Machine-learning estimates, not calculations

formula  method  remark  interface separation energy [J/m2]
P6₃/mmc Ho(0001) with a R3̄c Zr₃O(0001) overlayer  ML-r²SCAN+rVV10  -  3
I4̄2m Cu₂CdGeTe₄(001) with a Pm3̄m LaPd₃(100) overlayer  ML-r²SCAN+rVV10  this method failed a lab check: work of separation  2.1